Compound & Method & Remark & W$_{sep}$ [J m⁻²] \\
\hline
ZrO$_2$(100) (Pca2$_1$) grown on Ca$_4$Sb$_2$O(001) (I4/mmm) & ML-r²SCAN+rVV10 & this method failed a lab check & 1.02 \\